CaNb2O4(100)/BaSnF6(11-20)
functional: ML-r²SCAN+rVV10 with HSE06 band edges
valence offset (film less substrate): 6.82 eV